Approximate values from a learned model for possibly hypothetical materials (not first-principles results)

ML-r2SCAN+rVV10 run on SiO₂-Al₂O₃-Y₂O₃ glass (molar ratio 71.8:20.5:7.7) (remark: a learned potential made the glass) finished: density = 2.84 g/cm³
ML-r2SCAN+rVV10 run on amorphous La80Sr10Zn10 oxynitride with 17% N (remark: a learned potential made the glass) finished: density = 5.95 g/cm³
ML-r2SCAN+rVV10 run on amorphous Ge6Se70Te24 (remark: a learned potential made the glass) finished: density = 4.67 g/cm³
ML-r2SCAN+rVV10 run on SiO₂-MgO-In₂O₃-SnO₂ glass (molar ratio 35:28.2:13:23.7) (remark: a learned potential made the glass) finished: density = 4.64 g/cm³
ML-r2SCAN+rVV10 run on amorphous Si85Al15 oxynitride with 39% N (remark: a learned potential made the glass) finished: density = 2.71 g/cm³
ML-r2SCAN+rVV10 run on Se₄₇Te₃₉Al₉As₅ glass (remark: a learned potential made the glass) finished: density = 4.89 g/cm³
ML-r2SCAN+rVV10 run on SiO₂-La₂O₃-Nb₂O₅ glass (molar ratio 77.3:19.6:3.1) (remark: a learned potential made the glass) finished: density = 3.93 g/cm³
ML-r2SCAN+rVV10 run on amorphous Si30Ga33Se37 (remark: a learned potential made the glass) finished: density = 4.23 g/cm³
ML-r2SCAN+rVV10 run on HfO₂-Y₂O₃ glass (molar ratio 75.8:24.2) (remark: a learned potential made the glass) finished: density = 7.88 g/cm³
ML-r2SCAN+rVV10 run on Se₄₀Si₃₆Ta₂₄ glass (remark: a learned potential made the glass) finished: density = 6.20 g/cm³
ML-r2SCAN+rVV10 run on HfO₂-Ta₂O₅-Y₂O₃ glass (molar ratio 67.5:25.2:7.3) (remark: a learned potential made the glass) finished: density = 8.47 g/cm³
ML-r2SCAN+rVV10 run on amorphous Hf53Si33Ni9Ti5 oxide (remark: a learned potential made the glass) finished: density = 6.42 g/cm³
ML-r2SCAN+rVV10 run on HfO₂-TiO₂-SiO₂ glass (29 mol% TiO₂ and 7 mol% SiO₂, balance HfO₂) (remark: a learned potential made the glass) finished: density = 7.48 g/cm³
ML-r2SCAN+rVV10 run on amorphous Sn72P19Ga9 oxide (remark: a learned potential made the glass) finished: density = 5.60 g/cm³
ML-r2SCAN+rVV10 run on Nb₂O₅-BaO glass (molar ratio 73.9:26.1) (remark: a learned potential made the glass) finished: density = 4.49 g/cm³
ML-r2SCAN+rVV10 run on Se₇₆Sc₁₅Si₉ glass (remark: a learned potential made the glass) finished: density = 3.98 g/cm³